compound; space group; theory; difference between the lowest direct and fundamental band gaps (E_dir − Eg) in DD-r2SCANH [eV]
Br6MnSr2; R-3m, No. 166; ML-DD-r2SCANH with spin-orbit coupling; 0.028
O5SrZr2; Cmcm, No. 63; ML-DD-r2SCANH with spin-orbit coupling; 0.079